Neural-network predictions for possibly hypothetical materials (not first-principles results)

* Y6ZrN6F2 in R-3m: ML-r2SCAN+rVV10 states at the Fermi level 0.175 per eV per atom
* Ti8CuGe2 in C2/m: ML-r2SCAN states at the Fermi level 0.705 per eV per atom
* Lu6InCu24Sb4 in I4/m: ML-r2SCAN states at the Fermi level 0.279 per eV per atom
* La2Al in Cmcm: ML-r2SCAN states at the Fermi level 0.96 per eV per atom
* Ca6Zn4In5Ga9B12 in P4mm: ML-r2SCAN states at the Fermi level 0.174 per eV per atom
* SrLaPt4 in I4/m: ML-r2SCAN states at the Fermi level 0.619 per eV per atom
* In18Ag37Pd3Rh18 in R3m: ML-r2SCAN states at the Fermi level 0.357 per eV per atom
* La3AgSn3 in C2/m: ML-r2SCAN states at the Fermi level 0.440 per eV per atom
* La24Ag2Mo3Au4 in C2/m: ML-r2SCAN states at the Fermi level 1.00 per eV per atom
* LaPd5GaP2 in P4/mmm: ML-r2SCAN states at the Fermi level 0.359 per eV per atom
* La6Nd2Zn15Hg45As8 in P-3m1: ML-r2SCAN states at the Fermi level 0.261 per eV per atom
* Mg5Se3 in Pnma: ML-r2SCAN+rVV10 states at the Fermi level 0.147 per eV per atom
* ScTi7Al12Zn12 in P4/m: ML-r2SCAN states at the Fermi level 0.390 per eV per atom
* Ba2Mg5Au3 in Cmc21: ML-r2SCAN states at the Fermi level 0.556 per eV per atom
* ScPdMn14 in Cm: ML-r2SCAN states at the Fermi level 0.594 per eV per atom
* MgSnGa2 in Cmcm: ML-r2SCAN states at the Fermi level 0.365 per eV per atom
* Y2AlSnPd15Rh12 in Pm: ML-r2SCAN states at the Fermi level 1.04 per eV per atom
* Y3SB2 in Immm: ML-r2SCAN states at the Fermi level 0.536 per eV per atom
* BaSr2CuRh in P4/mmm: ML-r2SCAN states at the Fermi level 0.493 per eV per atom
* Pr2Au2Sn in P4/mbm: ML-r2SCAN states at the Fermi level 0.490 per eV per atom
* La4AuGa in P21/m: ML-r2SCAN states at the Fermi level 0.96 per eV per atom
* Sc2CoAl8 in P4/mmm: ML-r2SCAN states at the Fermi level 0.292 per eV per atom
* MgPt4CuGa2 in P4/mmm: ML-r2SCAN states at the Fermi level 0.245 per eV per atom
* Mg8Mn4Rh3 in Amm2: ML-r2SCAN states at the Fermi level 0.365 per eV per atom